{"compound": "AuIn8Zn2Sr13Ba10", "space_group": "P21/m", "method": "ML-r2SCAN+rVV10", "incompressibility [GPa]": 20.2}
{"compound": "Li4V5O10", "space_group": "P1", "method": "ML-r2SCAN+U", "formation energy [eV/atom]": -2.45}
{"compound": "glassy Ta0.67Ti0.21Mg0.12O2.21", "method": "ML-r2SCAN with HSE06's shift", "remark": "a learned potential made the glass; this method failed a lab check", "predicted Tauc gap energy E_T [eV]": 4.42}
{"compound": "β-calcium", "system": "isolated Sn impurity", "method": "ML-DFT (r2SCAN)", "heat of solution ΔH_sol from the pure element [eV]": -1.38}
{"compound": "potassium selenide KSe2", "space_group": "Pa-3", "system": "oxygen on the selenium site (OSe), under the most favorable growth conditions for the defect", "method": "ML-r2SCAN with HSE06 band edges", "remark": "further charges may be stable", "formation energy with the Fermi level at midgap [eV]": 1.08}
{"compound": "(21-30) KGW surface", "space_group": "P63", "system": "from the bulk band edges", "method": "ML-DFT (r2SCAN)", "ionisation energy [eV]": 7.62}
{"compound": "glassy B0.55Y0.45O1.5", "method": "ML-DFT (r2SCAN)", "remark": "a learned potential made the glass", "static relative permittivity ε_r": 10.8}
{"compound": "intermetallic YHf4Rh5", "space_group": "P4/mmm", "method": "ML-DFT (r2SCAN)", "incompressibility [GPa]": 162}
{"compound": "BL TaOsSe4", "method": "ML-r2SCAN+rVV10", "remark": "this method failed a lab check", "work of separation [J m-2]": 0.356}
{"compound": "KNbO3/BaSnO3 heterojunction, pseudomorphic on NdScO3(001)", "method": "an ML model of a dielectric-dependent hybrid + spin-orbit coupling", "remark": "this method failed a lab check", "conduction band offset ΔE_c (positive if lower in KNbO3) [eV]": 0.15}
{"compound": "Cu2PaBaBS6", "space_group": "P-3", "system": "phosphorus on the sulfur site (PS)", "method": "ML-r2SCAN+rVV10 with HSE06 band edges", "remark": "further charges may be stable", "(+1/0) thermodynamic transition level above the valence band edge [eV]": 0.45}
{"compound": "AgNbO3/LaAl0.5In0.5O3 heterojunction, pseudomorphic on LSAT(001)", "method": "an ML model of a dielectric-dependent hybrid + spin-orbit coupling", "remark": "this method failed a lab check", "conduction band offset ΔE_c (positive if lower in AgNbO3) [eV]": 3.26}
{"compound": "β-Al1.5Ga0.5O3/β-AlIn0.25Ga0.75O3 heterojunction, pseudomorphic on β-AlGaO3(001)", "method": "an ML model of a dielectric-dependent hybrid + spin-orbit coupling", "remark": "this method failed a lab check", "conduction band offset ΔE_c (positive if lower in β-Al1.5Ga0.5O3) [eV]": -0.87}
{"compound": "HgCuAgGeS4", "space_group": "I-4", "system": "magnesium on the germanium site (MgGe)", "method": "ML-DD-RSH-CAM", "remark": "further charges may be stable", "(0/−1) thermodynamic transition level above the valence band edge [eV]": 0.57}
{"compound": "Zr2N2Te", "space_group": "P-3m1", "method": "ML-hybrid DFT (HSE06)", "predicted bandgap energy [eV]": 0.11}
{"compound": "Y2B2H", "space_group": "R-3m", "method": "ML-DFT (r2SCAN)", "incompressibility [GPa]": 95}
{"compound": "silver aluminum cobalt oxide Ag2AlCoO4", "space_group": "P2/m", "method": "ML-DFT (r2SCAN)", "formation energy [eV/atom]": -1.56}
{"compound": "Au(111) on HfSi(210) (FeB structure)", "method": "ML-r2SCAN+rVV10", "remark": "this method failed a lab check", "work of separation [J m-2]": 2.63}
{"compound": "barium metaniobate", "space_group": "Pbcn", "system": "Ba_Nb–Nb_Ba double antisite, charge: 0", "method": "ML-DFT (r2SCAN)", "formation energy of a pair of neighbouring anti-site defects [eV]": 4.34}
{"compound": "AlAs0.875Sb0.125/Si0.03125Ge0.96875 heterojunction, pseudomorphic on InP(001)", "method": "ML-HSE06 + spin-orbit coupling", "remark": "this method failed a lab check", "valence band offset ΔE_v (positive if lower in Si0.03125Ge0.96875) [eV]": -0.97}
{"compound": "PtGe/6H-SiC (0001) contact", "method": "ML-DFT (r2SCAN)", "specific interface energy γ_i [J m-2]": 1.16}
{"compound": "film of Sc3Sr on amorphous HfSiO4", "method": "ML-DFT (r2SCAN)", "remark": "a learned potential made the glass; this method failed a lab check", "effective work function (EWF) [eV]": 3.60}
{"compound": "amorphous Mn48H52 at 1.579 g/cm³", "method": "ML-r2SCAN+rVV10", "remark": "a learned potential made the glass", "formation energy per atom [eV/atom]": -0.03}
{"compound": "glassy S0.49Ge0.23Se0.17Te0.11", "method": "ML-r2SCAN+D3", "remark": "a learned potential made the glass", "predicted bandgap energy with band tails omitted [eV]": 1.88}